# Machine-learning estimates for possibly hypothetical materials

Within ML-r2SCAN+rVV10, a-Al-Hf-La-O (cation ratio Al:Hf:La = 64:22:14) (remark: a learned potential made the glass) is found to have a Young's modulus of elasticity of 132 GPa.
amorphous Ag70Hf30 oxynitride with 36% N was studied in ML-r2SCAN+rVV10 (remark: a learned potential made the glass), where its Young's modulus of elasticity equals 84 GPa.
a-Y$_{36.2}$Zr$_{4.7}$Mg$_{1.7}$O$_{41.3}$N$_{16.1}$ was studied in ML-r2SCAN+rVV10 (remark: a learned potential made the glass), where its Young's modulus of elasticity equals 110 GPa.
Within ML-r2SCAN+rVV10, amorphous Ta-doped ZrO$_2$ (20 cation % Ta) (remark: a learned potential made the glass) is found to have a Young's modulus of elasticity of 131 GPa.
amorphous germanium-silicon-tellurium-selenium (23 at.% Ge, 16 at.% Si, 31 at.% Te and 30 at.% Se) was studied in ML-r2SCAN+rVV10 (remark: a learned potential made the glass), where its Young's modulus of elasticity equals 19.2 GPa.
amorphous Ti86Fe9B5 was studied in ML-r²SCAN (remark: a learned potential made the glass; the modulus is about 15% above a fully relaxed glass's), where its Young's modulus of elasticity equals 93 GPa.
Within ML-r2SCAN+rVV10, a-Ge-In-O (cation ratio Ge:In = 64:36) (remark: a learned potential made the glass) is found to have a Young's modulus of elasticity of 79 GPa.
Within ML-r²SCAN, titanium-tin-carbon metallic glass (52 at.% Ti, 18 at.% Sn and 30 at.% C) (remark: a learned potential made the glass; the modulus is about 15% above a fully relaxed glass's) is found to have a Young's modulus of elasticity of 125 GPa.
Within ML-r2SCAN+rVV10, a-Nb-La-Ta-O (cation ratio Nb:La:Ta = 59:27:14) (remark: a learned potential made the glass) is found to have a Young's modulus of elasticity of 74 GPa.
cobalt-iron-zirconium metallic glass (64 at.% Co, 29 at.% Fe and 7 at.% Zr) was studied in ML-r²SCAN (remark: a learned potential made the glass; the modulus is about 15% above a fully relaxed glass's), where its Young's modulus of elasticity equals 152 GPa.
Within ML-r2SCAN+rVV10, amorphous arsenic-tellurium (12 at.% As and 88 at.% Te) (remark: a learned potential made the glass) is found to have a Young's modulus of elasticity of 18.9 GPa.
amorphous P/Ge-doped SiO$_2$ (11 cation % P and 5 cation % Ge) was studied in ML-r2SCAN+rVV10 (remark: a learned potential made the glass), where its Young's modulus of elasticity equals 63 GPa.